Estimated by a model fitted to DFT

Q: What does ML-predicted r2SCAN+rVV10 give for tetragonal Nb4N5(001)/tetragonal Nb5Se4(110)?
A: The interfacial work of separation is 1.42 J m⁻².

Task: estimate the ML-predicted r2SCAN+rVV10 result for the interface between NiAl(110) and FeB-structured HfSi(210) (remark: this method has passed no lab check, and failed one on pairs that react).
Answer: interfacial work of separation 2.89 J m⁻²

Q: What does ML-predicted r2SCAN+rVV10 give for Fm-3m HgF2(110) on Pm-3m ScF3(100)?
A: The interfacial work of separation is 0.86 J m⁻².

Task: estimate the ML-predicted r2SCAN+rVV10 result for I-4 Ti3Ge(110) on Fd-3m Ge(111) (remark: this method failed a lab check: work of separation).
Answer: interfacial work of separation 2.43 J m⁻²

Q: What does ML-predicted r2SCAN+rVV10 give for the interface between TiN(001) and Zr-ended 211 MAX-structured Zr2SnC(0001) (remark: this method has passed no lab check, and failed one on pairs that react)?
A: The interfacial work of separation is 3.08 J m⁻².

Q: What does ML-predicted r2SCAN+rVV10 give for orthorhombic BaB2Se6(001)/half-Heusler TmNiSb(110)?
A: The interfacial work of separation is 1.14 J m⁻².

Q: What does ML-predicted r2SCAN+rVV10 give for the interface between Ni(111) and MgB-ended aluminium diboride-structured MgB2(10−14) (remark: this method has passed no lab check, and failed one on pairs that react)?
A: The interfacial work of separation is 3.34 J m⁻².

Q: What does ML-predicted r2SCAN+rVV10 give for cubic La(100)/C15 YPt2(100)?
A: The interfacial work of separation is 3.03 J m⁻².

Task: estimate the ML-predicted r2SCAN+rVV10 result for the interface between W(110) and aluminium diboride-structured MgB2(10−11) (remark: this method has passed no lab check, and failed one on pairs that react).
Answer: interfacial work of separation 4.27 J m⁻²

Q: What does ML-predicted r2SCAN+rVV10 give for tetragonal W2B(211)/cubic AgBr(100) (remark: this method failed a lab check: work of separation)?
A: The interfacial work of separation is 1.57 J m⁻².

Task: estimate the ML-predicted r2SCAN+rVV10 result for Cmc21 WP2(021) on Cmcm CaPtO3(010) (remark: this method failed a lab check: work of separation).
Answer: interfacial work of separation 2.77 J m⁻²

Q: What does ML-predicted r2SCAN+rVV10 give for Pm-3m Sc3InN(110) on Fd-3m LaMg2(111)?
A: The interfacial work of separation is 1.55 J m⁻².

Task: estimate the ML-predicted r2SCAN+rVV10 result for hexagonal Tm(10-10)/orthorhombic CaTiO3(010) (remark: this method failed a lab check: work of separation).
Answer: interfacial work of separation 3.09 J m⁻²

Q: What does ML-predicted r2SCAN+rVV10 give for half-Heusler NdPdBi(110)/hexagonal WSe2(0001)?
A: The interfacial work of separation is 0.53 J m⁻².

Q: What does ML-predicted r2SCAN+rVV10 give for fcc Au(111)/tetragonal Zr2Ni(211)?
A: The interfacial work of separation is 3.99 J m⁻².

Task: estimate the ML-predicted r2SCAN+rVV10 result for Im-3m Cr(110) on I4/mcm Ba3TiS5(001) (remark: this method failed a lab check: work of separation).
Answer: interfacial work of separation 1.18 J m⁻²

Q: What does ML-predicted r2SCAN+rVV10 give for the interface between Ti(0001) and FeSi-structured CoSi(001) (remark: this method has passed no lab check, and failed one on pairs that react)?
A: The interfacial work of separation is 4.62 J m⁻².

Task: estimate the ML-predicted r2SCAN+rVV10 result for WC-type ZrTe(10-10)/tetragonal InGaP2(112) [zincblende (110)] (remark: this method failed a lab check: work of separation).
Answer: interfacial work of separation 0.45 J m⁻²

Q: What does ML-predicted r2SCAN+rVV10 give for NiAl(110) on LaScO3(010) (orthorhombic perovskite structure) (remark: this method failed a lab check: a work of adhesion's change between two substrates)?
A: The interfacial work of separation is 1.5 J m⁻².

Task: estimate the ML-predicted r2SCAN+rVV10 result for cubic BaNbO3(110)/cubic LuMg(110).
Answer: interfacial work of separation 2.05 J m⁻²

Q: What does ML-predicted r2SCAN+rVV10 give for zinc-blende AlSb(111)A/orthorhombic SrCaSn(001)?
A: The interfacial work of separation is 1.11 J m⁻².

Task: estimate the ML-predicted r2SCAN+rVV10 result for oP10-CrB4(001)/orthorhombic AlInN2(010) [wurtzite (10-10)] (remark: this method failed a lab check: work of separation).
Answer: interfacial work of separation 2.43 J m⁻²

Q: What does ML-predicted r2SCAN+rVV10 give for hexagonal Nb3Se4(10-10)/tetragonal Nb5Ge3(110)?
A: The interfacial work of separation is 2.1 J m⁻².

Q: What does ML-predicted r2SCAN+rVV10 give for cubic RuAl(110)/tetragonal CuAu(001)?
A: The interfacial work of separation is 3.8 J m⁻².

Task: estimate the ML-predicted r2SCAN+rVV10 result for B2 TbMg(100)/cubic TaIr3(100).
Answer: interfacial work of separation 4.86 J m⁻²

Q: What does ML-predicted r2SCAN+rVV10 give for P63/mmc Hf(0001) on Fddd TiSi2(001)?
A: The interfacial work of separation is 4.04 J m⁻².

Task: estimate the ML-predicted r2SCAN+rVV10 result for Fddd TiSi2(010) on Fm-3m HoAs(100).
Answer: interfacial work of separation 1.47 J m⁻²

Q: What does ML-predicted r2SCAN+rVV10 give for Fm-3m TiC(100) on P-62m CaAgAs(10-10) (remark: this method failed a lab check: work of separation)?
A: The interfacial work of separation is 1.44 J m⁻².

Q: What does ML-predicted r2SCAN+rVV10 give for Cmcm Pd3S(111) on Fm-3m Be2C(111) (remark: this method failed a lab check: work of separation)?
A: The interfacial work of separation is 2.32 J m⁻².

Q: What does ML-predicted r2SCAN+rVV10 give for L10 NbIr(100)/tetragonal SrS2(112) (remark: this method failed a lab check: work of separation)?
A: The interfacial work of separation is 3.13 J m⁻².

Q: What does ML-predicted r2SCAN+rVV10 give for cubic LaNi2(111)/chalcopyrite-type CuPN2(100) (remark: this method failed a lab check: work of separation)?
A: The interfacial work of separation is 4.04 J m⁻².

Task: estimate the ML-predicted r2SCAN+rVV10 result for cubic PdCu3(111)/monoclinic Te2O5(001) (remark: this method failed a lab check: work of separation).
Answer: interfacial work of separation 1.22 J m⁻²